Rough figures, taken from calculations and perturbed at random

We ran approximate hybrid DFT (HSE06) on the Ti<sub>Hf</sub>–O<sub>i</sub> center in polar orthorhombic HfO<sub>2</sub> (space group No. 29) (remark: the host may rearrange around O_i(+2)) and found that its binding energy (positive if they attract) (Ti_Hf(0) + O_i(+2) → Ti_Hf–O_i(+2)) is 0.78 eV.